These calculated values have been blurred a little, so none is exact.

For a system consisting of vacancy-mediated Ag diffusion on the Au sublattice in Au, the approximate DFT (r2SCAN) barrier to long-range migration in three dimensions is 0.2 eV.
As for vacancy-mediated Ge diffusion on the Zr sublattice in monoclinic ZrO2 (-4 charge state), the migration barrier along [0 0 1] with approximate hybrid DFT (HSE06) comes out at 2.84 eV.
For the migration barrier along [0 0 1] of Zr migration by the interstitial mechanism in SnO2 (P42/mnm, rutile, charge +4), approximate hybrid DFT (HSE06) yields about 1.13 eV.
In approximate DFT (r2SCAN), the barrier to long-range migration in three dimensions associated with Si migration by the vacancy mechanism in Ni (Fm-3m, fcc, on Ni's site, paired with a vacancy of Ni) is about 0.89 eV.
The approximate hybrid DFT (HSE06) functional places the barrier to long-range migration in three dimensions for vacancy-mediated Al diffusion on the Sn sublattice in rutile SnO2 (-5 charge state) (remark: The guest and the vacancy have formal charges of one sign, so they may repel, and be kept together only by the definition) at 1.53 eV.
Note that the approximate hybrid DFT (HSE06) barrier to long-range migration in three dimensions for Sn interstitial migration in indium phosphide (InP) (+2 charge state) is about 1.45 eV.
For He interstitial migration in Ge (neutral), the barrier to long-range migration in three dimensions at the approximate DFT (r2SCAN) level of theory is about 0.54 eV.
